## orthorhombic GeBi2W3O15 [Ama2]
ML-r2SCAN results
refractive index n: 2.3

## tetragonal CsRb4InAl4Ge5O20 [P-4]
ML-HSE06, of the electrons alone, at long wavelengths results
refractive index n: 1.57

## monoclinic Ba6Sc2Ni4Br4O23 [C2/c]
ML-r2SCAN+U and HSE06 results
refractive index n: 2.0

## monoclinic NaP4N7 [C2/c]
ML-r2SCAN results
refractive index n: 1.9

## cubic CdS2 [Pa-3]
ML-HSE06, of the electrons alone, at long wavelengths results
refractive index n: 2.5

## triclinic Cu4Ga3AlSe8 [P1]
ML-r2SCAN results
refractive index n: 3.0

## tetragonal La4Cu4O4Se3W [P4mm]
ML-HSE06 results
refractive index n: 2.8

## orthorhombic BiNiB3O7 [Aem2]
ML-r2SCAN+U and HSE06 results
refractive index n: 2.0

## orthorhombic Sb2Se5 [Fdd2]
ML-HSE06 results
refractive index n: 2.7

## AlHfO3 [R3c]
ML-HSE06 results
refractive index n: 2.1

## orthorhombic FrYHgSe3 [Cmcm]
ML-r2SCAN and r2SCAN+rVV10 results
refractive index n: 2.4

## ScGa3S6 [P31]
ML-r2SCAN and r2SCAN+rVV10 results
refractive index n: 2.4